Surrogate-model predictions

Within estimated HSE06, a complex of S in place of one Si atom and Zn substituting for C in 4H-SiC is found to have a complex binding energy, S_Si(+2) + Zn_C(-2) → S_Si–Zn_C(0) of 3.47 eV.

Within ML-HSE06, a complex of Mg in place of one B atom and a Li_i interstitial in bulk hexagonal BN is found to have a binding energy at E_F = the conduction band's bottom of 1.29 eV.